Estimates, from a fitted model

For each compound: ML-estimated elastic constant C12 [GPa]; ML-estimated bulk modulus B [gigapascals]
Gd1 H1 S1: 53 89
Ni₀.₁₇Fe₀.₈₃: 130 145
Tb₀.₉₅Sm₀.₀₅: 26 39.7
HfV₂Ga₃.₈In₀.₂ (I4/mmm, #139): 110 134
Nb₀.₆₈Co₂.₃₂: 160 213
Zr5V3: 80 101
Hf₀.₉Eu₀.₁O₁.₉₀₉: 150 189
CaH₂O₁.₈₈Se₀.₁₂: 30 34.0
Dy2 Pd2 S7: 40 73
Ir₀.₇₆Ni₀.₂₄: 240 306
SbHO3: 69 93
Fe₀.₆₂Ni₀.₃₈: 120 129
YNi2B2N: 150 197
Re0.86Fe0.14: 260 360
Hf3Ru2Se10: 35 43.0
Nb₀.₅₅Mo₀.₄₅: 150 212
Sm4Mn4Sn7: 40 67
Ge3 Ru5: 180 227
Rh1 Si2: 150 183
As1 Se4 Yb1: 15 33.6
RbBr₀.₈Cl₀.₂: 5.9 14.7
Nb₀.₆₇Mo₀.₃₃: 150 206
Cr₀.₄Fe₀.₆: 110 176
RbSrF3: 21 42.7
CeNiYb: 26 41.8
Cu12 Hf1: 100 142
Mg0.41Cr2.59O4: 150 203
Br1 O1: 6.7 8.9
Cl1 F6 Rb3: 12 19.0
Rh0.26Pt0.74: 230 266
La1 Mn1 Pd2: 75 88
Ta₀.₀₃W₀.₉₇: 210 313